Surrogate-model predictions for known or invented materials.

ML-DFT-r2SCAN run on Li5MoO4N (space group Cmcm) finished: G-modulus = 57 GPa
ML-r²SCAN+rVV10 run on ruthenium sesquisilicide (space group P4̄c2) finished: G-modulus = 122 GPa
ML-r²SCAN+rVV10 run on Tl3BaBiTe4 (space group Cm) finished: G-modulus = 12 GPa
ML-DFT-r2SCAN run on Nb₄Rh (space group R3̄m) finished: G-modulus = 73 GPa
ML-r²SCAN+rVV10 run on zirconium triselenide (space group P2₁/m) finished: G-modulus = 24 GPa
ML-DFT-r2SCAN run on Y₂ZrCo₄As₆ (space group I4/mmm) finished: G-modulus = 68 GPa
ML-DFT-r2SCAN run on Ba₂Cd₁₇ (space group R3̄m) finished: G-modulus = 23 GPa
ML-r²SCAN+rVV10 run on Ba₂PaSb₃ (space group C2/m) finished: G-modulus = 24 GPa
ML-DFT-PBEsol run on Pd₄Be₃Cu₂ (space group R3̄m) finished: G-modulus = 67 GPa
ML-DFT-r2SCAN run on ordered Cs₂Te₀.₅S₂.₅ (space group P2₁/m) finished: G-modulus = 6 GPa
ML-DFT-r2SCAN run on ZrTeS₂ (space group P2₁/m) finished: G-modulus = 18 GPa
ML-DFT-r2SCAN run on Hf₅Se₂S₂ (space group P4₂/n) finished: G-modulus = 52 GPa
ML-DFT-r2SCAN run on La₆Ga₁₆Ag₃Ru₃ (space group R3̄m) finished: G-modulus = 48 GPa
ML-r²SCAN+U run on Sr9Mo3W3O23 (space group P-31m) finished: G-modulus = 77 GPa
ML-r²SCAN+U run on FeMo2CrO4 (space group P-1) finished: G-modulus = 72 GPa
ML-DFT-r2SCAN run on Sc₃Al₃CoAs₂ (space group P6̄2m) finished: G-modulus = 75 GPa
ML-DFT-r2SCAN run on CaSc₁₁GeS₁₁ (space group Cmcm) finished: G-modulus = 61 GPa
ML-DFT-r2SCAN run on Mg3Sc2Ge3O12 (space group Ia-3d) finished: G-modulus = 54 GPa
ML-DFT-PBEsol run on ScTiCN (space group R3m) finished: G-modulus = 173 GPa
ML-DFT-r2SCAN run on ScAl3SiC4 (space group P3m1) finished: G-modulus = 138 GPa
ML-DFT (LDA) run on K2MgSnTe4 (space group P32) finished: G-modulus = 9 GPa
ML-DFT-r2SCAN run on CuMgP₂O₇ (space group C2) finished: G-modulus = 61 GPa
ML-r²SCAN+rVV10 run on cesium telluride (space group P6₃/mmc) finished: G-modulus = 6 GPa
ML-DFT-PBEsol run on BaHgSe2 (space group I4/mcm) finished: G-modulus = 19 GPa
ML-DFT-r2SCAN run on CaRuF5 (space group C2/c) finished: G-modulus = 26 GPa
ML-DFT-r2SCAN run on C3H7MnNO7 (space group P212121) finished: G-modulus = 13 GPa
ML-DFT-r2SCAN run on ordered Hf₀.₈Zr₀.₂C (space group Pm) finished: G-modulus = 186 GPa
ML-DFT-r2SCAN run on KSnAs (space group P6₃mc) finished: G-modulus = 19 GPa
ML-r²SCAN+D4 run on Bi2O2HF (space group P4/nmm) finished: G-modulus = 26 GPa
ML-DFT-r2SCAN run on SrAl₃Zn₈Ga₄Si₄ (space group I4̄2m) finished: G-modulus = 38 GPa
ML-DFT-PBEsol run on CaCuAs₂ (space group P4/nmm) finished: G-modulus = 33 GPa
ML-DFT-r2SCAN run on Ca₃La₂Pd₄ (space group C2/m) finished: G-modulus = 17 GPa